Task: estimate the ML-r2SCAN result for Sn3Pd4Pt2 [Cmc2_1].
Answer: reflectance (633 nm) 58.6 %

Q: What does ML-r2SCAN give for Sc2ReSi2 [P4/mbm]?
A: The reflectance (633 nm) is 45.6 %.

Q: What does ML-r2SCAN+rVV10 give for Sr2Hf2ZrHgTe12 [Pmm2]?
A: The reflectance (633 nm) is 41.7 %.

Q: What does ML-r2SCAN give for Hf3Ir3ZnSi2 [P-62m]?
A: The reflectance (633 nm) is 49.1 %.